Within ML-DFT-r2SCAN, LaCrZnN (space group P4/nmm, no. 129) is found to have a K0 of 92 GPa.
Within ML-DFT-r2SCAN, HfNb₉Ga₉Au (space group R3m, no. 160) is found to have a K0 of 164 GPa.
TiCoRhZn (space group F4̄3m, no. 216) was studied in ML-DFT-r2SCAN, where its K0 equals 177 GPa.
Y₃₂Ge₁₅Al (space group Cm, no. 8) was studied in ML-DFT-r2SCAN, where its K0 equals 63 GPa.